Surrogate-model predictions

[ML-predicted r²SCAN+rVV10] RbGeI3(100) deposited on LaCuO2(01-12): ideal work of separation = 0.43 J/m2
[ML-predicted r²SCAN+rVV10] CuInSe2(110) deposited on NaInSe2(01-12): ideal work of separation = 0.35 J/m2